I4/mmm SnF4(001) on P3221 SiO2(01-11) / ML-r2SCAN+rVV10 with HSE06 band edges / valence-band offset (SnF<sub>4</sub> minus SiO<sub>2</sub>) -2.1 eV
Bi<sub>8</sub>Se<sub>3</sub>S<sub>9</sub> [P-1], (012)-oriented surface / ML-r2SCAN+rVV10 / specific surface energy 0.4 J m-2
A15 tungsten, dilute Zr impurity / ML-DFT (r2SCAN) / E<sub>sol</sub> relative to the pure solute element 0.5 eV
Fe<sub>5</sub>Si<sub>14</sub>Ni<sub>8</sub>Pd<sub>7</sub> [P2<sub>1</sub>/m], (110)-oriented surface / ML-RPBE / E<sub>ads</sub>(H) from RPBE -0.4 eV
Sc<sub>2</sub>Zr<sub>5</sub>O<sub>13</sub> [P-1] / ML-hybrid DFT (HSE06) / estimated E<sub>g</sub> 5.3 eV
K<sub>3</sub>Mo<sub>2</sub>Br<sub>9</sub> [P6<sub>3</sub>/m], migration of the Mo vacancy, ion charge: 2, path: the easiest / ML-r2SCAN+U+rVV10 on a learned potential's paths / diffusion energy barrier 1.3 eV
V<sub>3</sub>C [Pbcn] / ML-DFT (r2SCAN) / enthalpy of formation -0.4 eV atom⁻¹
K<sub>2</sub>Ti<sub>3</sub>O<sub>7</sub> [P2<sub>1</sub>/m] / ML-r2SCANh / high-frequency dielectric constant ε<sub>∞</sub> 3.8
crystalline Nb3Hf on amorphous Al2O3 with 2 O/nm² between them / ML-DFT (r2SCAN) (remark: a learned potential made the glass; this method failed a lab check) / effective work function 3.8 eV
Y<sub>2</sub>AsP [R-3m], (10-10)-oriented surface / ML-DFT (r2SCAN) / specific surface energy 1.4 J m-2
R-3m RbYS<sub>2</sub>(0001)/R-3m Ba<sub>3</sub>Nb<sub>2</sub>O<sub>8</sub>(0001) stack / ML-r2SCAN+rVV10 (remark: this method failed a lab check) / work of separation W<sub>sep</sub> 0.7 J m-2
non-crystalline Ta<sub>0.4</sub>S<sub>0.33</sub>Te<sub>0.27</sub> / ML-DFT (r2SCAN) (remark: a learned potential made the glass) / DC dielectric constant 19
Cmce Ga(111)/P6<sub>3</sub>22 CaTa<sub>4</sub>O<sub>11</sub>(11-22) stack / ML-r2SCAN+rVV10 (remark: this method failed a lab check) / work of separation W<sub>sep</sub> 0.9 J m-2
Na4MgO3 [P6/m] / ML-DFT (r2SCAN) / low-frequency dielectric constant 7
SrGeSi4O10 [P4/ncc, No. 130] / ML-r2SCAN+U / m<sub>h</sub>* 7 m₀
Al<sub>4</sub>ZnSnTe<sub>8</sub> [Pmn2<sub>1</sub>] / ML-DFT (r2SCAN) / G 14 GPa